Output of a DFT surrogate for known or invented materials (not calculations):

- amorphous Nb65Ti23Ta12 oxide: ML-r²SCAN+rVV10 (remark: a learned potential made the glass) Young's modulus 79 GPa
- Ru alloyed with Pd (T = 800 K): ML-r2SCAN free energy of segregation to grain boundaries -0.38 eV
- chalcopyrite GaAlP₂, Vac_Ga, in the growth that favours it most: ML-r²SCAN with HSE06 band edges (remark: further charges may be stable) formation energy with Fermi level in mid gap 3.49 eV
- Zr3Si2 on Ga2AsP(110): ML-r²SCAN with HSE06 band edges (remark: this method failed a lab check) electron barrier 0.94 eV
- Ta₂WTc₅N₁₂ (tantalum tungsten technetium nitride) [Cm, monoclinic]: ML-r2SCAN shear modulus 133 GPa
- K₂Cr₄O₁₃ (potassium tetrachromate) [P2₁/c, monoclinic]: ML-r2SCAN shear modulus 8.4 GPa
- HfTl gate on a-Al₂O₃: ML-r2SCAN (remark: a learned potential made the glass) unrelaxed work of separation 0.87 J/m²
- NaGdCoWO₆ [P1, triclinic]: ML-r²SCAN+U (remark: without LO-TO splitting) top optical phonon 842 cm⁻¹
- Au5Sn on ZnO(000-1): ML-r2SCAN interface energy 0.53 J/m²
- Co2LaSi [Fm-3m]: ML-PBEsol resistivity at 300 K 32.7 μΩ cm
- Au-Ni-In-Ga compound Au₂Ni₅InGa₂ [Pbcm, orthorhombic]: ML-r2SCAN plasma frequency 4.24 eV
- NiNbSi [Pnma]: ML-OFR2 energy of formation -0.76 eV per atom
- Cs₄TlI₅ (cesium thallium iodide) [I4, tetragonal]: ML-r²SCAN+rVV10 energy of formation -1.54 eV per atom
- Zr-Fe-Pd compound Zr₂FePd [Fm3̄m, cubic], (110) surface plane: ML-RPBE adsorption energy of N by RPBE -2.07 eV
- Zn₃W₈S₁₆ (zinc tungsten sulfide) [P3̄m1, trigonal]: ML-r2SCAN electronic permittivity by r2SCAN 10.0
- Ca₂SiS₄ (calcium thiosilicate) [Pnma, orthorhombic]: ML-r2SCAN mean lattice thermal conductivity with one isotope of each element at 300 K by the Boltzmann equation in r2SCAN 4.0 W/(m K)
- Sn-Ba compound Sn₂Ba₁₁ [I4̄3m, cubic], single Sn ↔ Ba site swap, charge: 0: ML-r2SCAN energy to exchange two nearby atoms 1.39 eV
- Cmc2₁ BaZnF₄ (110)/Pm3̄m LaAlO₃ (110) stack: ML-r²SCAN+rVV10 with HSE06 band edges valence offset (film less substrate) -2.09 eV
- Pt₃Sn (111)/single-layer Bi₂Te₃ contact: ML-r²SCAN+rVV10 unrelaxed work of separation 1.13 J/m²
- Sr₂Ga₂O₅ (strontium gallium oxide) [Ima2, orthorhombic], (010) surface plane, from the bulk band edges: ML-r2SCAN ionization potential 6.05 eV
- amorphous SiO₂/HfO₂ with a mixed-oxide dipole layer (75% Gd, 25% Ce): ML-r2SCAN (remark: a learned potential made the glass; this method failed a lab check; the HfO2 is largely crystalline) threshold shift -0.478 V
- glassy As₂₈Se₇₂: ML-HSE06 (remark: a learned potential made the glass) predicted gap without tail states 2.16 eV
- F4̄3m CdTe (110)/Pnma Pd₃B (001): ML-r²SCAN+rVV10 (remark: this method failed a lab check) work of separation 1.50 J/m²
- Sc12Al8Co3Pd9Au [R-3m]: ML-r2SCAN plasma frequency 2.31 eV